Learned estimates of DFT results (not calculations)

## Sb7CrSi8O28 (P1)
ML-DFT-r2SCAN results
shear modulus: 34.2 GPa

## HfRuAs4 (Cm)
ML-DFT-r2SCAN results
shear modulus: 73 GPa

## Ca3Sn2S7 (R-3)
ML-r²SCAN+rVV10 results
shear modulus: 23.9 GPa

## TlMnO2(OH)2 (P42)
ML-r²SCAN+rVV10 results
shear modulus: 24.9 GPa

## AgScSe2 (P-3m1)
ML-r²SCAN+rVV10 results
shear modulus: 22.3 GPa

## lithium hexafluorohafnate (Li2HfF6) (P-1)
ML-DFT-r2SCAN results
shear modulus: 34.1 GPa

## FrRbKN (F-43m)
ML-DFT-r2SCAN results
shear modulus: 6.3 GPa

## CaTi2SiSn2O11 (C2/c)
ML-DFT-r2SCAN results
shear modulus: 61 GPa

## C17H16O3S (P-1)
ML-r²SCAN+rVV10 results
shear modulus: 5.1 GPa

## TiRhZn6 (P-6m2)
ML-DFT-r2SCAN results
shear modulus: 41.9 GPa

## MgTc3Si2 (P63/mmc)
ML-DFT-r2SCAN results
shear modulus: 70 GPa

## Y2NiIn8 (P4/mmm)
ML-DFT-r2SCAN results
shear modulus: 31.9 GPa